Approximate values from a learned model for possibly hypothetical materials.

Within ML-r2SCAN+rVV10 with HSE06 band edges, an arsenic substitutional on silicon in GeSiSe3 (C2/m, No. 12) (at the allowed chemical potentials that minimize its formation energy) (remark: further charges may be stable) is found to have a ΔEf(q = +1) with the Fermi energy at the VBM of 0.7 eV.
Within ML-r2SCAN, Sc6Al2CCu (Fm-3m, No. 225) is found to have an interband imaginary permittivity ε″ at 1.5 eV of 22.